{"compound": "YIr3Si2", "space_group": "P6/mmm", "method": "ML-r2SCAN", "rms band velocity at the Fermi level [×10⁵ m/s]": 8.4}
{"compound": "TiWAs2", "space_group": "P1", "method": "ML-r2SCAN", "rms band velocity at the Fermi level [×10⁵ m/s]": 2.64}
{"compound": "CrNiCo3", "space_group": "P21/m", "method": "ML-r2SCAN", "rms band velocity at the Fermi level [×10⁵ m/s]": 2.37}
{"compound": "Pd2CrSi", "space_group": "Cmcm", "method": "ML-r2SCAN", "rms band velocity at the Fermi level [×10⁵ m/s]": 4.60}
{"compound": "Ni6Cu5Sb", "space_group": "Immm", "method": "ML-r2SCAN", "rms band velocity at the Fermi level [×10⁵ m/s]": 4.52}
{"compound": "Sr3Cu2Zn3", "space_group": "Cmcm", "method": "ML-r2SCAN", "rms band velocity at the Fermi level [×10⁵ m/s]": 3.93}
{"compound": "Y4Al5Fe2CuIr2", "space_group": "R3m", "method": "ML-r2SCAN", "rms band velocity at the Fermi level [×10⁵ m/s]": 2.42}
{"compound": "Y2ZrAu3Al4", "space_group": "P-4m2", "method": "ML-r2SCAN", "rms band velocity at the Fermi level [×10⁵ m/s]": 4.14}